# Approximate values from a learned model for materials that may not exist (not simulated directly)

At the ML-r2SCAN+U+rVV10 level, Sn3Cr5Nb2O10 in No. 156 shows a maximum on-site magnetic moment of 2.78 Bohr magnetons.